Surrogate-model predictions

zinc-blende GaAs [F-43m], Cu on Ga's site next to Lu on Ga's site by surrogate DFT-HSE06 => binding energy of the complex (Fermi energy at the valence band edge, positive means attraction) 0.13 eV
tetragonal SrTiO₃, Zn-on-Sr substitution complexed with a B-on-Sr substitution by ML-estimated DFT-HSE06 (remark: shallow levels aren't counted) => (4+/3+) level relative to the valence band maximum 0.3 eV
2H-MoS2 [P63/mmc], O on S's site next to Zn on Mo's site by ML-predicted DFT-HSE06 => binding energy of the complex (neutral defects, positive means attraction) 0.38 eV
TaN [P-6m2], Au migration by the vacancy mechanism, WC-type, on N's site, paired with a vacancy of N by surrogate DFT-r2SCAN => migration barrier 4.79 eV
4H-SiC, Pt-on-Si substitution complexed with a Ge-on-Si substitution by estimated DFT-HSE06 (remark: shallow levels aren't counted) => (0/-) level relative to the valence band maximum 1.46 eV
Ge, diffusion of the Te_Ge-V_Ge complex, neutral by ML-DFT-r2SCAN => migration barrier 1.23 eV
cubic Y₂O₃, Sn-on-Y substitution complexed with a Ca-on-Y substitution by ML-estimated DFT-HSE06 => binding energy of the complex (Ca_Y⁻ + Sn_Y⁻ -> (Ca_Y-Sn_Y)²⁻, positive means attraction) -0.12 eV
cubic CaF₂, N-on-F substitution complexed with an Al-on-Ca substitution by estimated DFT-HSE06 => binding energy of the complex (Fermi energy at mid-gap, positive means attraction) 1.82 eV
orthorhombic Si₂N₂O [Cmc2₁], migration of the C interstitial, -2 charge state by ML-DFT-HSE06 => migration barrier 1.97 eV
MgO, migration of the Sn interstitial, neutral by ML-predicted DFT-r2SCAN => migration barrier 0.69 eV
ordered crystalline InGaZnO₄ [P2/m], migration of the vanadium interstitial, +3 charge state by ML-DFT-r2SCAN => migration barrier 1.14 eV
monoclinic HfO2 [P21/c], vacancy of O next to interstitial Cu by surrogate DFT-HSE06 => binding energy of the complex (V_O²⁺ + Cuᵢ⁺ -> (V_O-Cuᵢ)³⁺, positive means attraction) 0.26 eV
GeO2 [P42/mnm], W migration by the interstitial mechanism, rutile, charge +2 by ML-estimated DFT-HSE06 => migration barrier 2.01 eV
SnO [P4/nmm], Zr migration by the interstitial mechanism, tetragonal, charge +4 by ML-predicted DFT-r2SCAN => migration barrier 1.37 eV
diamond cubic Si [Fd-3m], interstitial Be next to interstitial Mn by estimated DFT-HSE06 (remark: shallow levels aren't counted) => (2+/+) level relative to the valence band maximum 0.13 eV
alpha-quartz SiO₂, C-on-O substitution complexed with a Be-on-Si substitution by surrogate DFT-HSE06 => binding energy of the complex (Be_Si⁰ + C_O⁰ -> (Be_Si-C_O)⁰, positive means attraction) 5.38 eV